β-(Al₀.₇₅Ga₀.₂₅)₂O₃/β-Al₀.₅In₀.₂₅Ga₁.₂₅O₃ heterojunction, coherently strained to (2̄01)-oriented β-Al₁.₂₅In₀.₅Ga₀.₂₅O₃ / an ML model of a dielectric-dependent hybrid+SOC (remark: this method failed a lab check) / hole barrier from the first layer into the second: -0.5 eV
orthorhombic Rb₂MnSe₂ [Ibam, No. 72] / ML-r2SCAN+rVV10 / formation energy: -1.3 eV per atom